| Formula | Space group | Method | Compression modulus [GPa] |
|---|---|---|---|
| Ca3Pd4Ge4 | I-43m, no. 217 | ML-r²SCAN | 90 |
| LaScSe3 | Pnma, no. 62 | ML-r²SCAN | 68 |
| ScRu2Sb | Fm-3m, no. 225 | ML-r2SCAN+rVV10 | 205 |
| Ba3Y2O5F2 | I4/mmm | ML-r²SCAN | 88 |
| MnCu2Sn | Fm-3m | ML-r²SCAN | 114 |
| La3Ti6ZnCu2 | P42/mcm, no. 132 | ML-r²SCAN | 70 |
| Al3Zr3CoSb2 | P-62m, no. 189 | ML-GGA-PBEsol | 115 |
| CaRuP | P-62m | ML-r2SCAN+rVV10 | 125 |